Machine-learning estimates, not calculations

crystal	method	work of separation [J m⁻²]
K(111) (Im-3m)/Nb3Au(111) (Pm-3n) interface	ML-predicted r2SCAN+rVV10	1.15